Surrogate-model predictions

We ran estimated r2SCAN+rVV10 on Pm-3m TiRe(100) deposited on Pm-3n Nb<sub>3</sub>Pt(110) and found that its separation work is 5.55 J/m².

We ran estimated r2SCAN+rVV10 on Pm-3m ScAl<sub>3</sub>(111) deposited on Pm-3m LaPd<sub>3</sub>(100) and found that its separation work is 3.72 J/m².

We ran estimated r2SCAN+rVV10 on Pnma SnSe(100) on C2/c ZnSiO3(100) and found that its separation work is 0.82 J/m².

When P63/mmc BN(0001) on P-3m1 Cs2PtC2(10-10) is calculated with estimated r2SCAN+rVV10, the separation work is 0.24 J/m².